Machine-learning estimates for materials that may not exist (not simulated directly):

| Crystal | Theory | Remark | Result |
|---|---|---|---|
| BiAlO₃/BaSnO₃ heterostructure on a (001) Ba₀.₅Pb₀.₅TiO₃ substrate | an ML model of a dielectric-dependent hybrid with spin–orbit coupling | this method failed a lab check | valence band discontinuity ΔE_v (positive if higher in BiAlO₃) 1.21 eV |
| KTaO₃/BiIn₀.₂₅Lu₀.₇₅O₃ heterostructure on a (001) SrTiO₃ substrate | an ML model of a dielectric-dependent hybrid with spin–orbit coupling | this method failed a lab check | valence band discontinuity ΔE_v (positive if higher in KTaO₃) -1.29 eV |
| KTaO3/BiGa0.25Sc0.75O3 on Ba0.5Ca0.5Hf0.75Ge0.25O3(001) | an ML model of a dielectric-dependent hybrid with spin–orbit coupling | this method failed a lab check | valence band discontinuity ΔE_v (positive if higher in KTaO₃) -0.79 eV |
| β-Al₀.₅Ga₁.₅O₃/β-Al₁.₂₅In₀.₂₅Ga₀.₅O₃ heterostructure on a (001) β-Al₀.₇₅Ga₁.₂₅O₃ substrate | an ML model of a dielectric-dependent hybrid with spin–orbit coupling | this method failed a lab check | valence band discontinuity ΔE_v (positive if higher in β-Al₀.₅Ga₁.₅O₃) 0.19 eV |
| Sr₀.₅Pb₀.₅TiO₃/SrHfO₃ heterostructure on a (001) PbTiO₃ substrate | an ML model of a dielectric-dependent hybrid with spin–orbit coupling | this method failed a lab check | valence band discontinuity ΔE_v (positive if higher in Sr₀.₅Pb₀.₅TiO₃) 1.44 eV |
| KNbO₃/LaSc₀.₂₅In₀.₇₅O₃ heterostructure on a (001) AgNbO₃ substrate | an ML model of a dielectric-dependent hybrid with spin–orbit coupling | this method failed a lab check | valence band discontinuity ΔE_v (positive if higher in KNbO₃) -0.16 eV |
| SrHfO₃/SrZr₀.₂₅Ti₀.₇₅O₃ heterostructure on a (001) KTa₀.₇₅Sb₀.₂₅O₃ substrate | an ML model of a dielectric-dependent hybrid with spin–orbit coupling | this method failed a lab check | valence band discontinuity ΔE_v (positive if higher in SrHfO₃) -0.52 eV |
| Ba₀.₅Sr₀.₅Zr₀.₂₅Hf₀.₇₅O₃/LaAl₀.₅Lu₀.₅O₃ heterostructure on a (001) SrHfO₃ substrate | an ML model of a dielectric-dependent hybrid with spin–orbit coupling | this method failed a lab check | valence band discontinuity ΔE_v (positive if higher in Ba₀.₅Sr₀.₅Zr₀.₂₅Hf₀.₇₅O₃) -0.69 eV |
| Sr₀.₅Ca₀.₅Hf₀.₅Sn₀.₅O₃/LaGa₀.₂₅Sc₀.₇₅O₃ heterostructure on a (001) LaSc₀.₇₅In₀.₂₅O₃ substrate | an ML model of a dielectric-dependent hybrid with spin–orbit coupling | this method failed a lab check | valence band discontinuity ΔE_v (positive if higher in Sr₀.₅Ca₀.₅Hf₀.₅Sn₀.₅O₃) -0.70 eV |
| β-In0.25Ga1.75O3/β-Al1.25Ga0.75O3 on β-Al0.5Ga1.5O3(001) | an ML model of a dielectric-dependent hybrid with spin–orbit coupling | this method failed a lab check | valence band discontinuity ΔE_v (positive if higher in β-In₀.₂₅Ga₁.₇₅O₃) 0.25 eV |
| KTa₀.₇₅Nb₀.₂₅O₃/PbSnO₃ heterostructure on a (001) BaTiO₃ substrate | an ML model of a dielectric-dependent hybrid with spin–orbit coupling | this method failed a lab check | valence band discontinuity ΔE_v (positive if higher in KTa₀.₇₅Nb₀.₂₅O₃) -0.54 eV |
| NaSbO₃/K₀.₅Na₀.₅SbO₃ heterostructure on a (001) NdGaO₃ substrate | an ML model of a dielectric-dependent hybrid with spin–orbit coupling | this method failed a lab check | valence band discontinuity ΔE_v (positive if higher in NaSbO₃) -0.20 eV |
| SrTiO3/PbHf0.5Ti0.5O3 on SrTiO3(001) | an ML model of a dielectric-dependent hybrid with spin–orbit coupling | this method failed a lab check | valence band discontinuity ΔE_v (positive if higher in SrTiO₃) -0.80 eV |
| YAl₀.₅Sc₀.₅O₃/KNb₀.₅Sb₀.₅O₃ heterostructure on a (001) SrTiO₃ substrate | an ML model of a dielectric-dependent hybrid with spin–orbit coupling | this method failed a lab check | valence band discontinuity ΔE_v (positive if higher in YAl₀.₅Sc₀.₅O₃) 0.26 eV |
| SrSnO₃/YGaO₃ heterostructure on a (001) SrTiO₃ substrate | an ML model of a dielectric-dependent hybrid with spin–orbit coupling | this method failed a lab check | valence band discontinuity ΔE_v (positive if higher in SrSnO₃) -0.62 eV |
| LaInO₃/BiLuO₃ heterostructure on a (001) LaInO₃ substrate | an ML model of a dielectric-dependent hybrid with spin–orbit coupling | this method failed a lab check | valence band discontinuity ΔE_v (positive if higher in LaInO₃) -0.83 eV |
| NaTaO₃/NaSbO₃ heterostructure on a (001) SrHf₀.₂₅Ti₀.₇₅O₃ substrate | an ML model of a dielectric-dependent hybrid with spin–orbit coupling | this method failed a lab check | valence band discontinuity ΔE_v (positive if higher in NaTaO₃) 0.38 eV |
| BaZr₀.₂₅Ge₀.₇₅O₃/PbHf₀.₂₅Ti₀.₇₅O₃ heterostructure on a (001) Ca₀.₅Pb₀.₅Zr₀.₅Ge₀.₅O₃ substrate | an ML model of a dielectric-dependent hybrid with spin–orbit coupling | this method failed a lab check | valence band discontinuity ΔE_v (positive if higher in BaZr₀.₂₅Ge₀.₇₅O₃) -1.18 eV |
| SrHf₀.₂₅Ge₀.₇₅O₃/LaAl₀.₅Y₀.₅O₃ heterostructure on a (001) PbSnO₃ substrate | an ML model of a dielectric-dependent hybrid with spin–orbit coupling | this method failed a lab check | valence band discontinuity ΔE_v (positive if higher in SrHf₀.₂₅Ge₀.₇₅O₃) 0.15 eV |
| β-In₀.₅Ga₁.₅O₃/β-AlGaO₃ heterostructure on a (010) β-Ga₂O₃ substrate | an ML model of a dielectric-dependent hybrid with spin–orbit coupling | this method failed a lab check | valence band discontinuity ΔE_v (positive if higher in β-In₀.₅Ga₁.₅O₃) 0.04 eV |
| β-Al₀.₅Ga₁.₅O₃/β-Al₀.₇₅In₀.₅Ga₀.₇₅O₃ heterostructure on a (010) β-Al₁.₅Ga₀.₅O₃ substrate | an ML model of a dielectric-dependent hybrid with spin–orbit coupling | this method failed a lab check | valence band discontinuity ΔE_v (positive if higher in β-Al₀.₅Ga₁.₅O₃) -0.06 eV |
| β-In₀.₂₅Ga₁.₇₅O₃/β-Al₀.₂₅In₀.₂₅Ga₁.₅O₃ heterostructure on a (2̄01) β-Ga₂O₃ substrate | an ML model of a dielectric-dependent hybrid with spin–orbit coupling | this method failed a lab check | valence band discontinuity ΔE_v (positive if higher in β-In₀.₂₅Ga₁.₇₅O₃) 0.01 eV |
| β-Al0.25In0.5Ga1.25O3/β-Ga2O3 on β-Ga2O3(001) | an ML model of a dielectric-dependent hybrid with spin–orbit coupling | this method failed a lab check | valence band discontinuity ΔE_v (positive if higher in β-Al₀.₂₅In₀.₅Ga₁.₂₅O₃) 0.18 eV |
| BaTiO3/PbGeO3 on NaSbO3(001) | an ML model of a dielectric-dependent hybrid with spin–orbit coupling | this method failed a lab check | valence band discontinuity ΔE_v (positive if higher in BaTiO₃) -0.50 eV |
| BaSn₀.₅Ge₀.₅O₃/LaScO₃ heterostructure on a (001) NdScO₃ substrate | an ML model of a dielectric-dependent hybrid with spin–orbit coupling | this method failed a lab check | valence band discontinuity ΔE_v (positive if higher in BaSn₀.₅Ge₀.₅O₃) -0.25 eV |
| β-Al0.5In0.5GaO3/β-AlIn0.5Ga0.5O3 on β-Al0.25In0.25Ga1.5O3(001) | an ML model of a dielectric-dependent hybrid with spin–orbit coupling | this method failed a lab check | valence band discontinuity ΔE_v (positive if higher in β-Al₀.₅In₀.₅GaO₃) 0.21 eV |
| LaGaO₃/LaScO₃ heterostructure on a (001) KTaO₃ substrate | an ML model of a dielectric-dependent hybrid with spin–orbit coupling | this method failed a lab check | valence band discontinuity ΔE_v (positive if higher in LaGaO₃) -0.03 eV |
| Sr0.5Pb0.5TiO3/KTa0.5Nb0.5O3 on NdScO3(001) | an ML model of a dielectric-dependent hybrid with spin–orbit coupling | this method failed a lab check | valence band discontinuity ΔE_v (positive if higher in Sr₀.₅Pb₀.₅TiO₃) 0.89 eV |
| Ba0.5Sr0.5HfO3/La0.5Y0.5ScO3 on K0.5Na0.5NbO3(001) | an ML model of a dielectric-dependent hybrid with spin–orbit coupling | this method failed a lab check | valence band discontinuity ΔE_v (positive if higher in Ba₀.₅Sr₀.₅HfO₃) -0.51 eV |
| LaAl0.25Sc0.75O3/LaScO3 on PbSnO3(001) | an ML model of a dielectric-dependent hybrid with spin–orbit coupling | this method failed a lab check | valence band discontinuity ΔE_v (positive if higher in LaAl₀.₂₅Sc₀.₇₅O₃) 0.01 eV |
| NaSbO₃/SrSnO₃ heterostructure on a (001) SrTiO₃ substrate | an ML model of a dielectric-dependent hybrid with spin–orbit coupling | this method failed a lab check | valence band discontinuity ΔE_v (positive if higher in NaSbO₃) -0.14 eV |
| BaTiO₃/K₀.₅Ag₀.₅Ta₀.₂₅Nb₀.₇₅O₃ heterostructure on a (001) LaInO₃ substrate | an ML model of a dielectric-dependent hybrid with spin–orbit coupling | this method failed a lab check | valence band discontinuity ΔE_v (positive if higher in BaTiO₃) -0.03 eV |